Task: estimate the ML-r²SCAN result for CaCuNiTe₃ (P3m1).
Answer: predicted band gap 0.00 eV

Q: What does ML-r2SCAN+rVV10 give for the (001) surface of CdH2SeBr2 (Cmc21)?
A: The γ_surf is 0.16 J/m2.

Q: What does ML-r²SCAN give for Na₆SnF₁₂ (R3̄)?
A: The predicted band gap is 2.39 eV.

Q: What does ML-r²SCAN give for H in Au at 450 K?
A: The GB segregation free energy is -0.15 eV.

Task: estimate the ML-r2SCAN with HSE06's shift result for amorphous Ge77Mg23 oxynitride with 17% N (remark: a learned potential made the glass; this method failed a lab check).
Answer: predicted optical band gap Eg from the Tauc plot 3.80 eV

Task: estimate the ML-r²SCAN result for the Al–Mg antisite pair in magnesium aluminate (Fd3̄m) (charge: 0).
Answer: formation energy of a pair of neighbouring anti-site defects 0.87 eV

Task: estimate the ML-r2SCAN+rVV10 result for Ca₃La₉Ag₄Bi₁₂ (C2/m).
Answer: enthalpy of formation -1.01 eV per atom

Task: estimate the ML-r2SCAN+rVV10 result for fcc Cu(110) deposited on β-TeO₃(011̄2) (remark: this method failed a lab check).
Answer: work of interfacial separation 3.18 J/m2

Q: What does ML-HSE06 give for Pb₂IrS₆ (Pnnm)?
A: The predicted band gap is 0.00 eV.

Task: estimate the ML-r²SCAN result for the (10-14) surface of HfVN2 (P63/mmc).
Answer: γ_surf 1.70 J/m2

Q: What does ML-r²SCAN give for the (170) surface of ErZr3Zn2Ag (Cmcm)?
A: The γ_surf is 1.59 J/m2.

Task: estimate the ML-r²SCAN result for the Ba–Sm antisite pair in Ba₂Sm₂O₅ (Ima2) (charge: 0).
Answer: formation energy of a pair of neighbouring anti-site defects 1.21 eV

Task: estimate the ML-HSE06 on a learned potential's paths result for S migration by the vacancy mechanism in C16H15NO2S (P-1) (charge: 3, path: the easiest).
Answer: Em 1.15 eV

Q: What does ML-r2SCAN+rVV10 give for BaYCu (P3̄m1)?
A: The enthalpy of formation is 0.00 eV per atom.

Q: What does ML-r2SCAN+rVV10 with HSE06 band edges give for tellurium on the arsenic site in silicon diarsenide (Pbam) (in the growth environment that most promotes this defect) (remark: further charges may be stable)?
A: The formation energy ΔEf with the Fermi level at the center of the bandgap is 0.75 eV.

Q: What does ML-r²SCAN give for SnAu₂S₄ (P6₄22)?
A: The effective mass of electrons is 0.46 mₑ.

Task: estimate the ML-r2SCAN+U result for Sr₆GaCr(BO₃)₆ (R3̄).
Answer: enthalpy of formation -3.01 eV per atom

Task: estimate the ML-r2SCAN with HSE06 band edges result for a missing niobium atom in HfNb₂O₇ (P312) (remark: further charges may be stable).
Answer: (0/-) defect level above the top of the valence band 1.77 eV

Task: estimate the ML-r2SCAN+rVV10 result for SiGeN2O (P-1).
Answer: predicted band gap 4.07 eV

Task: estimate the ML-r²SCAN result for glassy Ti₀.₅₅La₀.₂₆Si₀.₁₉ (remark: a learned potential made the glass; the modulus is about 15% above a fully relaxed glass's).
Answer: Young's modulus E 66 GPa

Task: estimate the ML model of the study of a defect (r2SCAN, against HSE06's band edges) result for nickel on the copper site in Cu₃PSe₂S₂ (Pmn2₁) (remark: further charges may be stable).
Answer: ΔHf of the defect at EF = E_VBM + Eg/2 in its most favorable growth limit 0.78 eV

Task: estimate the ML-HSE06 on a learned potential's paths result for Baᵢ migration in Ba₂CoSi₂O₇ (P4̄3m) (ion charge: 2, path: the easiest).
Answer: Em 1.02 eV

Task: estimate the ML-r²SCAN result for a neutral missing cadmium atom in LiCdAs (P4/nmm) (Cd-rich).
Answer: ΔEf 1.51 eV

Q: What does ML-HSE06+D3 give for Rb₂Cu₂SeO (Pmma)?
A: The predicted band gap is 2.59 eV.

Q: What does ML-r²SCAN give for a Be₃Sn gate electrode on HfSiO₄ (remark: a learned potential made the glass; this method failed a lab check)?
A: The eWF is 3.99 eV.

Task: estimate the ML-r²SCAN result for BaMgAuAl₂ (Imm2).
Answer: enthalpy of formation -0.45 eV per atom

Task: estimate the ML-r2SCAN+rVV10 result for bcc Cs(100) deposited on fcc Co(110), fit 3 (remark: this method failed a lab check).
Answer: work of interfacial separation 1.06 J/m2

Q: What does ML-r²SCAN give for a (213̄1) slab of Cd₆Te₅S (P31m)?
A: The ionisation energy is 5.62 eV.

Q: What does ML-r²SCAN give for Sc₂WRu₅Ge₂ (P4/mbm)?
A: The predicted band gap is 0.00 eV.

Task: estimate the ML model of a dielectric-dependent hybrid with spin–orbit coupling result for the β-AlGaO₃/β-Al₀.₇₅Ga₁.₂₅O₃ heterojunction on a (010) β-Al₀.₂₅In₀.₂₅Ga₁.₅O₃ substrate (remark: this method failed a lab check).
Answer: valence band offset ΔEv (positive if lower in β-Al₀.₇₅Ga₁.₂₅O₃) -0.03 eV

Task: estimate the ML model of the study of adsorption in HSE06 (starting from r2SCAN's structures) result for a (0 0 1) slab of PtGaZn₂ (Pmmn).
Answer: ΔE_ads(CO) at the HSE06 level -0.42 eV

Task: estimate the ML-r²SCAN result for orthorhombic zirconium(IV) nitride.
Answer: effective mass of electrons 0.76 mₑ